Approximate values from a learned model for materials that may not exist (not first-principles results):

TiZnSr<sub>2</sub>O<sub>5</sub> (Cmc2<sub>1</sub>) by ML-DFT-r2SCAN => largest longitudinal g 111 mV m/N
InAgSi<sub>2</sub>As<sub>4</sub> (I-4) by ML-r²SCAN+rVV10 and r²SCAN => largest longitudinal g 7 mV m/N
PbRb<sub>2</sub>As<sub>4</sub>O<sub>12</sub> (I-4) by ML-DFT-r2SCAN => largest longitudinal g 103 mV m/N
Be<sub>2</sub>B<sub>2</sub>O<sub>5</sub> (Cc) by ML-DFT-r2SCAN => largest longitudinal g 18 mV m/N
Cu<sub>2</sub>GeF<sub>8</sub> (I222) by ML-r²SCAN and HSE06 => largest longitudinal g 22 mV m/N
Mg<sub>7</sub>CdO<sub>8</sub> (F-43m) by ML-DFT-r2SCAN => largest longitudinal g 99 mV m/N
CaSrB<sub>8</sub>O<sub>14</sub> (Ama2) by ML-DFT-r2SCAN => largest longitudinal g 66 mV m/N
Bi3AlO6 (Cmc21) by ML-r²SCAN+rVV10 and r²SCAN => largest longitudinal g 51 mV m/N